| Formula | Symmetry | Functional | Remark | Result |
|---|---|---|---|---|
| PdS2O8 | C2/m, no. 12 | ML-r2SCAN+U | without LO-TO splitting | highest zone-center phonon 1324 cm-1 |
| Al2Ir2As2O9 | Pbam, no. 55 | ML-r2SCAN | - | electron effective mass 0.93 m_e |